Compound, Space group, Theory, Result
(102)-oriented Al1 Ga1 Y2 surface, P4/mmm, ML-RPBE, RPBE ΔE_ads(*H) -0.7 eV
NaPt3O5(PO4)2, Pna21, ML-r2SCAN+U, B0 89 GPa